Machine-learning estimates for materials that may not exist (not calculations):

an ML model of a dielectric-dependent hybrid + spin-orbit coupling run on BaTi0.25Zr0.75O3/Pb0.5Sr0.5SnO3 heterostructure, pseudomorphic on KTaO3(001) (remark: this method failed a lab check) finished: VBO (BaZr0.75Ti0.25O3 − Sr0.5Pb0.5SnO3) = -0.71 eV
ML-DFT-r2SCAN run on Heusler Au2MnIn, (110) facet finished: work function = 4.54 eV
ML-DFT-r2SCAN run on monoclinic ZrBi3S6 (C2/m, No. 12) finished: shear elastic modulus = 13.8 GPa
ML-DD-RSH-CAM run on SrMg2N2 (P-3m1), Ir on Sr's site (remark: further charges may be stable) finished: (0/1-) acceptor level above the valence band = 2.47 eV
ML-r²SCAN with HSE06's shift run on glassy Zr-Al-La-O (cation ratio Zr:Al:La = 84:12:4) (remark: a learned potential made the glass; this method failed a lab check) finished: predicted band gap energy by the Tauc method = 5.16 eV
ML-r²SCAN+D4 run on orthorhombic La3NO3 (Pnma, No. 62), (100) facet finished: valence band maximum below the vacuum level = 3.37 eV
ML-r²SCAN with HSE06 band edges run on Ge(110) with a Ti5Sn3 overlayer (remark: this method failed a lab check) finished: Schottky barrier to the conduction band = 0.55 eV
ML-HSE06 + spin-orbit coupling run on Ge0.875Si0.125/GaP heterostructure, pseudomorphic on ZnS(110) (remark: this method failed a lab check) finished: VBO (Si0.125Ge0.875 − GaP) = 1.25 eV
ML-DFT-r2SCAN run on tetragonal Zn2Rh4As3 (I-4m2, No. 119), (114) facet finished: work function = 4.74 eV
ML-DFT-r2SCAN run on Re on amorphous HfSiO4 (remark: a learned potential made the glass; this method failed a lab check) finished: effective work function = 4.44 eV
ML-DFT-r2SCAN run on hexagonal U (P63/mmc, No. 194), isolated Y impurity finished: solution energy referenced to the solute's elemental chemical potential = 0.52 eV
ML-DFT-r2SCAN run on amorphous Mg36Si33O31 oxide (remark: a learned potential made the glass) finished: ΔEf = -2.95 eV per atom